These calculated values have been blurred a little, so none is exact

crystal & system & theory & binding energy associated with Ge_Ga(+1) + S_O(0) → Ge_Ga–S_O(+1) [eV] \\
\hline
β-Ga2O3 & nearest-neighbour pair of the Ge-on-Ga substitution and substitutional S on the O site & approximate HSE06 & 0.08 \\